Estimates, from a fitted model

Columns: ML-estimated room-temperature thermal conductivity [W/(m K)]; ML-estimated enthalpy of formation from the elements [eV/atom]; ML-estimated bulk modulus [gigapascals]; ML-estimated melting point [kelvins]; ML-estimated rigidity [GPa]
YCoSb = 2.45, -0.76, 98, 1668, 52
BaSb2O4 = 1.75, -2.04, 27.6, 1145, 16.6
beryllium arsenide (Be3As2) = 16.2, -0.28, 83, 1766, 55
Nd2CuTeO6 = 1.84, -2.46, 103, 1628, 45.4
Sn2Cd2Yb = 18.5, -0.35, 49.1, 891, 18.2
NiOPrSe = 2.64, -2.05, 88, 1655, 39.2
Zr5AgP3 = 9.5, -1.15, 140, 2164, 75
LiYb0.96Nb0.04Se2 = 1.65, -1.79, 52, 1555, 26.2
HgNiCl3 = 1.02, -0.89, 21.6, 706, 11.3
BaSb2Te4 = 0.68, -0.62, 27.1, 955, 15.3
TlAl2S4 = 0.99, -1.13, 23.3, 1086, 12.8
SrBaPS3F (space group P4/nmm) = 0.95, -2.11, 37.5, 1304, 20.3
Ag2RbI3 (space group Pnma) = 0.163, -0.78, 11.5, 626, 5.1
CoNbSb = 10.4, -0.32, 156, 1763, 70
Sr3P2 = 1.77, -1.20, 41.6, 1766, 21.4
Ti0.98Sc0.02S3 = 3.46, -1.26, 48.2, 1295, 26.6
PbRb4Cl6 = 0.473, -1.92, 14.1, 841, 7.1
GaZrNdO5 = 2.96, -3.30, 149, 2040, 66
BeMgSi2P4 = 20.6, -0.48, 90, 1741, 49.1
VSiTe3 (space group P-3) = 1.46, -0.38, 35.7, 1141, 18.6
LuYRb2F8 = 1.98, -3.98, 51, 1276, 23.7
Cd0.26Hg0.74Te = 1.06, -0.23, 41.6, 956, 14.6
OsLaSb = 3.47, -0.64, 108, 2011, 42.0
Ba0.1Sr0.9SnO3 = 3.52, -2.61, 165, 2118, 90
CuAs2 = 12.7, -0.07, 83, 863, 40.3
Pb0.94Sn0.06S (space group Pnma) = 1.08, -0.49, 48.0, 1194, 26.9
Ge0.8Sn0.2O2 = 24.0, -1.96, 228, 1514, 120
Pt2B3 = 31.2, -0.07, 267, 1558, 84
GeBi2S4 = 0.80, -0.36, 39.0, 992, 21.5
Bi4Ba3Ca3Se9F6 = 0.92, -2.13, 42.5, 1221, 22.9
TlAgS2 = 1.06, -0.19, 45.5, 885, 13.7
AlEr10S15 = 1.51, -2.25, 82, 1837, 35.6